{"compound": "monolayer germanium monosulfide in contact with zinc(0001)", "method": "ML-r2SCAN+rVV10", "energy per unit area to separate the interface into unrelaxed slabs [J/m^2]": 0.5}
{"compound": "monolayer zirconium disulfide in contact with zirconium nitride (100)", "method": "ML-r2SCAN+rVV10", "energy per unit area to separate the interface into unrelaxed slabs [J/m^2]": 1.9}
{"compound": "monolayer tin monoxide in contact with zirconium silicon sulfide", "method": "ML-r2SCAN+rVV10", "energy per unit area to separate the interface into unrelaxed slabs [J/m^2]": 0.3}
{"compound": "monolayer MoSe2 on ZrSiS", "method": "ML-r2SCAN+rVV10", "energy per unit area to separate the interface into unrelaxed slabs [J/m^2]": 0.3}
{"compound": "monolayer titanium trisulfide in contact with chromium(110)", "method": "ML-r2SCAN+rVV10", "energy per unit area to separate the interface into unrelaxed slabs [J/m^2]": 5.5}
{"compound": "monolayer tin monosulfide in contact with iron(110)", "method": "ML-r2SCAN+rVV10", "energy per unit area to separate the interface into unrelaxed slabs [J/m^2]": 3.1}
{"compound": "monolayer molybdenum ditelluride in contact with titanium diselenide", "method": "ML-r2SCAN+rVV10", "energy per unit area to separate the interface into unrelaxed slabs [J/m^2]": 0.3}
{"compound": "monolayer palladium diselenide in contact with osmium(0001)", "method": "ML-r2SCAN+rVV10", "energy per unit area to separate the interface into unrelaxed slabs [J/m^2]": 3.6}